Output of a DFT surrogate for real and hypothetical materials (not simulated directly).

| Compound | Symmetry | Case | Functional | Ionization energy [eV] |
|---|---|---|---|---|
| CdMg6O7 | R-3m, #166 | (0001)-oriented surface | ML-r²SCAN+U | 4.76 |
| strontium carbonate (SrCO3) | R3m, #160 | (01-15)-oriented surface | ML-DFT-r2SCAN | 5.49 |
| NaBaAlS3 | Pnma | (210) surface | ML-DFT-r2SCAN | 5.14 |
| PtLa2O5 | C2/m, #12 | (310)-oriented surface | ML-DFT-r2SCAN | 4.62 |